{"formula": "cubic LuMgCu4", "sg": "F-43m, cubic", "xc": "ML-HSE06", "estimated electronic band gap [eV]": 0.00}
{"formula": "orthorhombic Sr4GeN2(0 1 0) slab", "sg": "Cmcm, orthorhombic", "xc": "ML-r2SCAN", "WF [eV]": 2.59}
{"formula": "triclinic Rb7Co3GeO7", "sg": "P-1, triclinic", "xc": "ML-r2SCAN", "high-frequency dielectric constant": 3.48}
{"formula": "cubic FeNi3(100) grown on fluorite CaF2(111)", "xc": "ML-r2SCAN+rVV10", "remark": "this method failed a lab check", "work of separation (WoS) [J/m2]": 0.66}
{"formula": "triclinic C4H10BaN8O6(0 1 1) slab", "sg": "P-1, triclinic", "case": "from the bulk band edges", "xc": "ML-r2SCAN", "E_vac − E_VBM [eV]": 6.42}
{"formula": "monoclinic HgMg4Se5(0 0 1) slab", "sg": "P2_1, monoclinic", "xc": "ML-r2SCAN+rVV10", "E_vac − E_VBM [eV]": 6.43}
{"formula": "titanium hafnium aluminum oxide glass (Ti0.49Hf0.33Al0.18O1.91)", "xc": "ML-r2SCAN+rVV10", "remark": "a learned potential made the glass", "formation energy E_f [eV/atom]": -3.43}
{"formula": "trigonal LiTlZn14S16", "sg": "P3m1, trigonal", "case": "Tl antisite on the Zn site, at the chemical potential limit most favorable to the defect", "xc": "ML-r2SCAN+rVV10 with HSE06 band edges", "remark": "further charges may be stable", "defect formation enthalpy with the Fermi energy at midgap [eV]": 0.61}
{"formula": "tetragonal CaZn3SiN4", "sg": "I4_1/a, tetragonal", "case": "substitutional Li impurity at the Ca site", "xc": "ML-HSE06", "remark": "further charges may be stable", "transition level ε(-/0) measured from the VBM [eV]": 0.22}
{"formula": "monoclinic Rb2HgSnSe3Te", "sg": "Cm, monoclinic", "xc": "ML-r2SCAN+rVV10", "conduction-band effective mass [m_0]": 0.33}
{"formula": "triclinic Ho2SbTe3O3", "sg": "P-1, triclinic", "xc": "ML-r2SCAN", "B_0 [GPa]": 46.3}
{"formula": "orthorhombic Mn15Co2SbHO21", "sg": "Pnnm, orthorhombic", "xc": "ML-r2SCAN+U", "remark": "without LO-TO splitting", "highest Γ-point phonon frequency [cm⁻¹]": 1141}
{"formula": "monoclinic Hf2ON2(0 0 1) slab", "sg": "C2/m, monoclinic", "xc": "ML-r2SCAN", "surface formation energy [J/m2]": 1.31}
{"formula": "tetragonal Nb3S2", "sg": "P4/mbm, tetragonal", "case": "Nb hopping between interstitial positions, path: the easiest", "xc": "ML-r2SCAN on a learned potential's paths", "migration barrier E_m [eV]": 0.54}
{"formula": "Si0.0625Ge0.9375/Si0.25Ge0.75 on Si0.71875Ge0.1875Sn0.09375(001)", "xc": "ML-HSE06 + spin-orbit coupling", "remark": "this method failed a lab check", "valence band step from Si0.25Ge0.75 to Si0.0625Ge0.9375 [eV]": 0.21}
{"formula": "triclinic Al2ZrO5", "sg": "P-1, triclinic", "xc": "ML-r2SCAN+rVV10", "estimated electronic band gap [eV]": 4.57}
{"formula": "UV10Si4Ni15", "sg": "Cc", "xc": "ML-r2SCAN", "B_0 [GPa]": 201}
{"formula": "monoclinic MgIn4O4·6H2O", "sg": "P2_1/c, monoclinic", "xc": "ML-r2SCAN+U+rVV10", "conduction-band effective mass [m_0]": 0.41}
{"formula": "K2NaUGa2TeSe5", "sg": "Amm2", "xc": "ML-r2SCAN", "remark": "without LO-TO splitting", "highest Γ-point phonon frequency [cm⁻¹]": 260}
{"formula": "Ga3LuP4", "sg": "I-42m", "case": "Lu migration by the interstitial mechanism, charge: 3, path: the easiest", "xc": "ML-r2SCAN on a learned potential's paths", "migration barrier E_m [eV]": 1.10}
{"formula": "cubic CdSe(110) grown on tetragonal ZnGeAs2(100)", "xc": "ML-r2SCAN+rVV10", "remark": "this method failed a lab check", "work of separation (WoS) [J/m2]": 0.72}
{"formula": "Tm3BO6", "sg": "Cmc21", "case": "Zr on Tm's site", "xc": "ML-HSE06", "remark": "further charges may be stable; 4f levels left out", "transition level ε(-/0) measured from the VBM [eV]": 5.69}
{"formula": "amorphous Ta19S81", "xc": "ML-r2SCAN+rVV10", "remark": "a learned potential made the glass", "volumetric mass density [g/cm^3]": 3.90}
{"formula": "LiFeRh4Ga6", "sg": "C2/m", "xc": "ML-r2SCAN", "B_0 [GPa]": 160}